# Learned estimates of DFT results for real and hypothetical materials (not first-principles results)

ML-r2SCAN+rVV10 with HSE06 band edges run on Na (110) bonded to CaSnO3 (001) finished: electron injection barrier = 0.21 eV
ML-r2SCAN+rVV10 with HSE06 band edges run on Fe (110) bonded to YF3 (010) finished: electron injection barrier = 3.59 eV
ML-r2SCAN+rVV10 with HSE06 band edges run on Pd(001) on Li2O(111) (antifluorite structure) finished: electron injection barrier = 4.75 eV
ML-r2SCAN+rVV10 with HSE06 band edges run on Ir (001) bonded to Sr-terminated SrSnO3 (010) finished: electron injection barrier = 0.65 eV
ML-r2SCAN+rVV10 with HSE06 band edges run on Nb (110) bonded to β-gallia-type Ga2O3 (100) finished: electron injection barrier = 0.16 eV
ML-r2SCAN+rVV10 with HSE06 band edges run on Au (111) bonded to SrMoO4 (001) finished: electron injection barrier = 1.69 eV
ML-r2SCAN+rVV10 with HSE06 band edges run on Ir (001) bonded to AlF3 (01−12) finished: electron injection barrier = 2.75 eV
ML-r2SCAN+rVV10 with HSE06 band edges run on Pd (111) bonded to LaPO4 (001) finished: electron injection barrier = 3.96 eV
ML-r2SCAN+rVV10 with HSE06 band edges run on Y (0001) bonded to BaO-terminated BaZrO3 (001) finished: electron injection barrier = 0.34 eV
ML-r2SCAN+rVV10 with HSE06 band edges run on Y (0001) bonded to LaScO3 (100) finished: electron injection barrier = 1.21 eV
ML-r2SCAN+rVV10 with HSE06 band edges run on Sb (0001) bonded to Sr-terminated SrHfO3 (101) finished: electron injection barrier = 3.75 eV
ML-r2SCAN+rVV10 with HSE06 band edges run on CuZn (110) bonded to CaTiO3 (100) finished: electron injection barrier = 0.22 eV